Estimates for ideal, clean interfaces

[surrogate r2SCAN+rVV10] Pmmn Ag₃Sn(001) deposited on Fm-3m InTe(100): work of separation = 0.86 J/m²
[surrogate r2SCAN+rVV10] C2/m Pt3Si(11-1) on P-6m2 MoC(11-20): work of separation = 4.46 J/m²
[surrogate r2SCAN+rVV10] P-31m Ta2N(0001) on P-3m1 BaMg2As2(0001) (remark: this method failed a lab check: work of separation): work of separation = 2.07 J/m²
[surrogate r2SCAN+rVV10] I-42m Cu₂CdSiTe₄(001) deposited on I4mm BaSrTi₂O₆(110) [perovskite (100)]: work of separation = 0.56 J/m²
[surrogate r2SCAN+rVV10] Fm-3m Rb₂Te(110) deposited on P4₂/nmc HfO₂(001): work of separation = 0.51 J/m²
[surrogate r2SCAN+rVV10] Pnnm NiSb₂(010) deposited on P4₃2₁2 SiO₂(001) (remark: this method failed a lab check: work of separation): work of separation = 1.21 J/m²
[surrogate r2SCAN+rVV10] I4/mmm TaNi2(001) on I41/amd Mo2N(100): work of separation = 4.09 J/m²
[surrogate r2SCAN+rVV10] Fm-3m Pt(110) deposited on R-3m RbNdS₂(10-11) (remark: this method failed a lab check: work of separation): work of separation = 1.38 J/m²
[surrogate r2SCAN+rVV10] P-3m1 Mg3Sb2(10-11) on P-3m1 Ag2BaS2(10-11): work of separation = 0.99 J/m²
[surrogate r2SCAN+rVV10] Fd-3m YIr₂(110) deposited on P2/c InTaO₄(110) (remark: this method failed a lab check: work of separation): work of separation = 2.95 J/m²
[surrogate r2SCAN+rVV10] Pnma Nb₂C(100) deposited on Pm-3m YZn(100): work of separation = 3.3 J/m²
[surrogate r2SCAN+rVV10] Sb(0001) on ZrSi(111) (FeB structure) (remark: this method has passed no lab check, and failed one on pairs that react): work of separation = 1.09 J/m²
[surrogate r2SCAN+rVV10] I4/mmm TiAl₃(001) deposited on Pnma NiSi(111): work of separation = 3.67 J/m²
[surrogate r2SCAN+rVV10] P6/mmm VB₂(10-11) deposited on Fm-3m Fe₃Al(100): work of separation = 4.45 J/m²
[surrogate r2SCAN+rVV10] P6₃/mmc Os(10-11) deposited on Fm-3m ThN(111): work of separation = 4.64 J/m²
[surrogate r2SCAN+rVV10] P6/mmm YGa2(0001) on Ibam V6Si5(011): work of separation = 2.59 J/m²
[surrogate r2SCAN+rVV10] Pm-3m CoAl(110) on I-42d CuGaSe2(110) (remark: this method failed a lab check: work of separation): work of separation = 1.65 J/m²
[surrogate r2SCAN+rVV10] I41/amd WB(112) on P-4m2 InGaP2(100) [zincblende (110)] (remark: this method failed a lab check: work of separation): work of separation = 1.74 J/m²
[surrogate r2SCAN+rVV10] P6₃/mmc Lu(10-10) deposited on Fm-3m Cu(111): work of separation = 3.34 J/m²
[surrogate r2SCAN+rVV10] Fm-3m KBr(110) deposited on C2/m Ga₂O₃(100): work of separation = 0.36 J/m²
[surrogate r2SCAN+rVV10] F-43m BAs(110) on Pnma SrY2O4(001): work of separation = 1.55 J/m²
[surrogate r2SCAN+rVV10] Fm-3m ThN(111) deposited on Fd-3m LaRh₂(111): work of separation = 2.49 J/m²
[surrogate r2SCAN+rVV10] P4/mcc TaTe₄(100) deposited on Fm-3m KBr(100) (remark: this method failed a lab check: work of separation): work of separation = 0.2 J/m²
[surrogate r2SCAN+rVV10] Cu(001) on top of orthorhombic perovskite-structured LaScO₃(100) (remark: this method failed a lab check: a work of adhesion's change between two substrates): work of separation = 1.23 J/m²
[surrogate r2SCAN+rVV10] P6/mmm YbSi₂(11-20) deposited on Fm-3m Xe(100) (remark: this method failed a lab check: work of separation): work of separation = 0.21 J/m²
[surrogate r2SCAN+rVV10] R-3 Ba₂BiSbO₆(10-14) deposited on Fddd InOF(101): work of separation = 1.58 J/m²
[surrogate r2SCAN+rVV10] R-3m HgIn(10-14) deposited on Fd-3m C(110) (remark: this method failed a lab check: work of separation): work of separation = 2.08 J/m²
[surrogate r2SCAN+rVV10] Fm-3m HfN(100) on I-4 ZnIn2Se4(001) (remark: this method failed a lab check: work of separation): work of separation = 1.58 J/m²
[surrogate r2SCAN+rVV10] P6₃/mmc RhTe(10-10) deposited on Pm-3m YPd₃(111): work of separation = 1.74 J/m²
[surrogate r2SCAN+rVV10] Fm-3m PtIn₂(110) deposited on P2₁3 FeSi(110) (remark: this method failed a lab check: work of separation): work of separation = 2.94 J/m²
[surrogate r2SCAN+rVV10] Fm-3m YH₂(111) deposited on Pmmm KAuO₂(001) (remark: this method failed a lab check: work of separation): work of separation = 0.09 J/m²
[surrogate r2SCAN+rVV10] P6/mmm LaGa₂(10-11) deposited on P6₃/mmc Mg(0001): work of separation = 1.48 J/m²